Rough figures, taken from calculations and perturbed at random

Formula; Space group; System; Functional; Result
alpha-GaN; -; complex formed by a B substitutional on Ga and Li in an interstitial position; approximate HSE06; binding energy (positive if they attract) (between neutral defects) -0.05 eV
orthorhombic HfO2; Pca21; complex formed by an Al substitutional on Hf and a La substitutional on Hf; approximate HSE06; binding energy (positive if they attract) (Al_Hf(-1) + La_Hf(-1) → Al_Hf–La_Hf(-2)) 0.49 eV